Estimated by a model fitted to DFT

I4/mcm W2B(101) on I-42d CuPN2(101)
functional: estimated r²SCAN+rVV10
remark: this method failed a lab check: work of separation
interface separation energy: 4 J m-2

Ni3Si(111)/SrAg5(0001) junction
functional: estimated r²SCAN+rVV10
interface separation energy: 2.6 J m-2